Within ML-r²SCAN on a learned potential's paths, oxygen vacancy hopping in Cd6 In1 O9 Zr2 [Immm, #71] (path: the easiest) is found to have an activation energy for migration of 1.09 eV.

Antimony vacancy hopping in Sb3 Tb4 Te1 [Pm-3m, #221] (path: the easiest) was studied in ML-r²SCAN on a learned potential's paths, where its activation energy for migration equals 2.60 eV.

Within ML-HSE06 on a learned potential's paths, diffusion of interstitial sulfur in Ba1 Mn1 P2 S8 [P-3, #147] (path: the easiest) is found to have an activation energy for migration of 0.60 eV.

Diffusion of interstitial magnesium in Mg2 O9 Se8 Ti4 V3 [P-1, #2] (ion charge: 2, path: the easiest) was studied in ML-HSE06 on a learned potential's paths, where its activation energy for migration equals 0.85 eV.

Diffusion of interstitial thorium in Np3 O8 Th1 [Pm-3m, #221] (ion charge: 1, path: the easiest) was studied in ML-r²SCAN on a learned potential's paths, where its activation energy for migration equals 2.12 eV.

Within ML-HSE06 on a learned potential's paths, diffusion of interstitial fluorine in C2 Eu3 F5 La1 N4 [Cm, #8] (ion charge: -1, path: the easiest) is found to have an activation energy for migration of 0.49 eV.

Within ML-HSE06 on a learned potential's paths, diffusion of interstitial strontium in O3 Sn1 Sr1 [Pm-3m, #221] (ion charge: 2, path: the easiest) is found to have an activation energy for migration of 0.99 eV.

Within ML-HSE06 on a learned potential's paths, O migration by the vacancy mechanism in Y2O3 [Ia-3] (charge: -2, path: the easiest) is found to have an activation energy for migration of 0.97 eV.

Oxygen vacancy hopping in Ba1 O3 Ti1 [Pm-3m, #221] (ion charge: -2, path: the easiest) was studied in ML-r²SCAN on a learned potential's paths, where its activation energy for migration equals 0.62 eV.

Within ML-r²SCAN on a learned potential's paths, diffusion of interstitial lithium in Ge1 Li2 Mg1 Te4 [Pmn2₁, #31] (ion charge: 1, path: the easiest) is found to have an activation energy for migration of 0.32 eV.

Within ML-r²SCAN+rVV10 on a learned potential's paths, diffusion of interstitial potassium in As1 Au1 K2 [Cmcm, #63] (ion charge: 1, path: the easiest) is found to have an activation energy for migration of 0.06 eV.

Cs migration by the vacancy mechanism in Cs2Bi2(SeO3)3F2 [Cm] (charge: 1, path: the easiest) was studied in ML-HSE06 on a learned potential's paths, where its activation energy for migration equals 0.72 eV.